{"formula": "a-SiO2/a-HfO2 (oxide layer: 75% La + 25% Li)", "xc": "ML-DFT-r2SCAN", "remark": "a learned potential made the glass; this method failed a lab check; the HfO2 is largely crystalline", "ΔVth [V]": -0.745}
{"formula": "a-SiO2/a-HfO2 (oxide layer: 75% Mo + 25% Y)", "xc": "ML-DFT-r2SCAN", "remark": "a learned potential made the glass; this method failed a lab check; the HfO2 is largely crystalline", "ΔVth [V]": -0.256}